(10-17)-oriented BaY2Al2Ag3Au8 surface in R-3m | ML-r²SCAN | work function: 3.70 eV
(001)-oriented GdNiC surface in P4_2/mmc | ML-r²SCAN | work function: 2.58 eV
(01-12)-oriented Hf2Sc9Mn4Al18 surface in P-3m1 | ML-r²SCAN | work function: 3.88 eV
EuCoGe3 in I4mm, (110) surface | ML-r²SCAN | work function: 3.95 eV
(10-17)-oriented Ca4As3 surface in R-3m | ML-r²SCAN | work function: 3.38 eV
(201)-oriented Sc2Cu2In surface in P4/mbm | ML-r²SCAN | work function: 3.77 eV
(100)-oriented LaYH4 surface in P4/nmm | ML-r²SCAN | work function: 2.56 eV
(010)-oriented CaPtAs surface in Imm2 | ML-r²SCAN | work function: 3.66 eV